Within ML-r2SCAN meta-GGA, Gd14BAsO24 (P21) (at 300 K) is found to have a lattice contribution to the thermal diffusivity of 0.97 mm²/s.

CaZnRhO₄ (No. 74) (300 K) was studied in ML-r2SCAN meta-GGA, where its lattice contribution to the thermal diffusivity equals 3.51 mm²/s.